Estimated by a model fitted to DFT

According to surrogate r2SCAN, the Ge_Si-V_Si pair in fluorite-type NiSi2 has a migration barrier of 1.61 eV.
According to ML-HSE06, the Fe-on-W substitution paired with La at a site normally held by W at nearest-neighbour distance in bulk 2H-WSe2 has a binding energy (positive if they attract) (Fe_W(0) + La_W(+1) → Fe_W–La_W(+1)) of 0.59 eV.
At the surrogate HSE06 level, Ca on In's site next to Ge on Ga's site in InGaZnO4 (space group P2/m) (an ordered alloy) (remark: shallow levels aren't counted) shows a transition level above valence band (+1/0) of 0.16 eV.
At the surrogate HSE06 level, a Sr atom occupying a Zn site beside Na substituting for Zn in wurtzite ZnO (remark: shallow levels aren't counted) shows a depth of the 0/-1 level below the CBM of 2.33 eV.
At the surrogate HSE06 level, the Fe_Hf-Te_O complex in HfO2 (space group Pca21) (remark: shallow levels aren't counted) shows a ε(+3/+2) referenced to the valence band edge of 1.4 eV.
At the ML-estimated HSE06 level, the Al_Si substitutional defect as a nearest neighbour of the P_Ge substitutional defect in zinc-blende SiGe (an ordered alloy) shows a binding energy for all-neutral constituents of 1.83 eV.
At the estimated HSE06 level, the nearest-neighbour pair of substitutional Sn on the Si site and the Si vacancy in β-Si3N4 shows a binding energy of the pair in charge state -3 of 0.56 eV.
At the estimated HSE06 level, substitutional O on the Si sublattice beside substitutional Ge on the Si sublattice in α-quartz SiO2 (space group P3221) shows a neutral complex dissociation energy of 0.31 eV.
At the estimated HSE06 level, the nearest-neighbour pair of substitutional F on the O site and Mn on the Sc sublattice in bixbyite Sc2O3 (remark: shallow levels aren't counted) shows a (+2/+1) level measured from the valence band maximum of 1.47 eV.
At the surrogate HSE06 level, the Al_Sn substitutional defect adjacent to substitutional C on the O site in litharge-type SnO shows a neutral binding energy of 0.55 eV.
At the surrogate HSE06 level, the H_Si-Zn_C pair in 4H-SiC (remark: shallow levels aren't counted) shows a depth of the -1/-2 level below the CBM of 1.17 eV.
According to estimated HSE06, Nb occupying one Al site and Al at an interstitial site side by side in rhombohedral LaAlO3 (space group R-3c) has a binding energy with pair and constituents neutral of 1.26 eV.
At the ML-predicted HSE06 level, the Cu_Ga-Na_Ga pair in zinc-blende GaAs (remark: shallow levels aren't counted) shows a -2/-3 charge-state transition energy above the VBM of 0.79 eV.
According to ML-r2SCAN, substitutional Ca on the B sublattice diffusing with a B vacancy carrying total charge -4 in cubic BN has a migration barrier of 3.48 eV.
At the ML-predicted HSE06 level, Si on Zn's site next to Sn on Zn's site in zinc-blende ZnTe shows a reaction energy gain for Si_Zn(+2) + Sn_Zn(0) → Si_Zn–Sn_Zn(+2) of 0.29 eV.
According to ML-r2SCAN, the interstitial Ga atom [-1] in InP (zinc-blende) has an activation energy for migration of 1.01 eV.
At the ML-predicted HSE06 level, the Cd_Hf-Fe_Hf pair in HfZrO4 (space group Pc) (an ordered alloy) shows an association energy for Cd_Hf(0) + Fe_Hf(0) → Cd_Hf–Fe_Hf(0) of 0.55 eV.
At the estimated HSE06 level, In on the Ga site next to a C_i interstitial in β-Ga2O3 (space group C2/m) (remark: shallow levels aren't counted) shows a +2/+1 thermodynamic level (from VBM) of 2.34 eV.
According to estimated HSE06, one Si atom in place of a host O atom next to the Y_Zr substitutional defect in monoclinic ZrO2 (space group P21/c) has a binding energy with pair and constituents neutral of 2.94 eV.
At the estimated HSE06 level, N at a site normally held by Ge paired with Te at a site normally held by Ge at nearest-neighbour distance in alpha-Ge shows a complex binding energy, N_Ge(-1) + Te_Ge(+2) → N_Ge–Te_Ge(+1) of 1.77 eV.
At the estimated HSE06 level, interstitial Zr in charge state +2 in Cu2O (space group Pn-3m) (cuprite) shows a migration barrier of 0.8 eV.
According to ML-predicted HSE06, interstitial Cu beside substitutional Au on the Si sublattice in Si-I has a binding energy (positive if they attract) (Au_Si(-1) + Cu_i(0) → Au_Si–Cu_i(-1)) of 1.16 eV.
According to estimated HSE06, a complex of iron at an aluminum site and a Sc_Al substitution in wurtzite AlN (remark: shallow levels aren't counted) has a transition level above valence band (+1/0) of 0.49 eV.
According to surrogate HSE06, a complex of C replacing an Al atom and a Cl interstitial in alpha-Al2O3 (space group R-3c) has a fixed-charge binding energy for C_Al(-1) + Cl_i(-1) → C_Al–Cl_i(-2) of 2.7 eV.